Surrogate-model predictions

[ML-estimated HSE06] monoclinic HfO2 (P21/c), single Cu interstitial and the Al-on-Hf substitution side by side: pair binding energy (Al_Hf(0) + Cu_i(+2) → Al_Hf–Cu_i(+2)) = 1.5 eV
[ML-estimated HSE06] 3C-SiC, Ta-on-C substitution directly beside an empty Si lattice site (remark: shallow levels aren't counted): distance of the +1/0 level below the conduction band = 1.19 eV
[estimated HSE06] alpha-Al2O3 (R-3c), nearest-neighbor pair of Li in place of one Al atom and a Ge_Al substitution (remark: shallow levels aren't counted): +1/0 level relative to the VBM = 0.85 eV